A fitted model's guesses

| formula | space group | theory | predicted band gap with SOC [eV] |
|---|---|---|---|
| AgHfPtS₄ | Imma | ML-r²SCAN | 0.00 |
| CaRhNaCl₆ | P3̄1c | ML-r2SCAN+rVV10 | 2.10 |
| BaPt₂InHf | P4/nmm | ML-r²SCAN | 0.00 |
| Ti₇NbGa₃Ni₂Rh₂₇ | Cm | ML-r²SCAN | 0.00 |
| FrFe(SO4)2 | P-3 | ML-r2SCAN+U | 2.60 |
| SrLa₂YBi₄ | P2/m | ML-r2SCAN+rVV10 | 0.00 |
| Zr₇Ti₃₀Mn₈Rh | P4/mmm | ML-r²SCAN | 0.00 |
| K₄NaNp₃O₁₂ | Im3̄m | ML-r²SCAN | 0.71 |
| Sc₆AlTe₃S₂ | C2/m | ML-r2SCAN+rVV10 | 0.00 |
| HgAl₄As₄Se | R3m | ML-HSE06 | 1.82 |
| Ca5Al2Ge2N8 | Pbcn | ML-r2SCANh | 3.73 |
| Na₂BaTh₂N₄ | R3̄m | ML-HSE06 | 1.88 |
| ThFeIr | Imma | ML-r²SCAN | 0.00 |
| Ti₃Ga₄ | I4/mmm | ML-r²SCAN | 0.00 |
| AmOBr | P4/nmm | ML-r2SCAN+rVV10 | 0.06 |
| Pt₂RhAl | Fmmm | ML-r²SCAN | 0.00 |